# ML estimates for materials that may not exist (not calculations)

| Crystal | Space group | Case | Theory | Migration barrier [eV] |
|---|---|---|---|---|
| orthorhombic copper pyroarsenate | Fdd2, no. 43 | O diffusion via vacancies, ion charge: -2, path: the easiest | ML-HSE06 on a learned potential's paths | 0.6 |
| triclinic MnTe7Se8O32 | P1, no. 1 | Se diffusion via vacancies, ion charge: 2, path: the easiest | ML-HSE06 on a learned potential's paths | 1.6 |
| cubic Rh2CuS4 | Fd-3m, no. 227 | migration of the S interstitial, path: the easiest | ML-r²SCAN on a learned potential's paths | 0.4 |
| cubic strontium titanate | Pm-3m, no. 221 | O diffusion via vacancies, ion charge: -2, path: the easiest | ML-r²SCAN on a learned potential's paths | 0.5 |
| hexagonal IrWB4 | P-6m2, no. 187 | W diffusion via vacancies, path: the easiest | ML-r²SCAN on a learned potential's paths | 4.1 |
| cubic AlScCa3Si3O12 | Ia-3, no. 206 | Sc diffusion via vacancies, ion charge: 2, path: the easiest | ML-r²SCAN on a learned potential's paths | 2.8 |
| C14 Os2Pr | - | Os diffusion via vacancies, path: the easiest | ML-r²SCAN on a learned potential's paths | 1.9 |
| cubic YSiMoIr | Fm-3m, no. 225 | Ir diffusion via vacancies, path: the easiest | ML-r²SCAN on a learned potential's paths | 2.0 |
| TaV2 | Fd-3m | Ta migration by the interstitial mechanism, path: the easiest | ML-r²SCAN on a learned potential's paths | 0.5 |
| orthorhombic HgLiNaCl4 | Imma, no. 74 | Li diffusion via vacancies, ion charge: 1, path: the easiest | ML-r²SCAN+rVV10 on a learned potential's paths | 0.3 |
| monoclinic YGa7N8 | Cm, no. 8 | Ga diffusion via vacancies, ion charge: 3, path: the easiest | ML-HSE06 on a learned potential's paths | 1.7 |
| orthorhombic AgTbRaTe3 | Cmcm, no. 63 | Ag diffusion via vacancies, ion charge: 1, path: the easiest | ML-r²SCAN+rVV10 on a learned potential's paths | 1.5 |
| orthorhombic nickel orthosilicate | Pnma, no. 62 | migration of the Ni interstitial, ion charge: 2, path: the easiest | ML-r²SCAN+U on a learned potential's paths | 0.9 |
| hexagonal BaC3 | P63/mmc, no. 194 | C diffusion via vacancies, path: the easiest | ML-r²SCAN on a learned potential's paths | 1.5 |
| Yb2Bi2O7 | Imma | Yb migration by the vacancy mechanism, charge: 2, path: the easiest | ML-HSE06 on a learned potential's paths | 2.1 |
| monoclinic PdPt5Te12 | C2/m, no. 12 | Te diffusion via vacancies, path: the easiest | ML-r²SCAN+rVV10 on a learned potential's paths | 1.7 |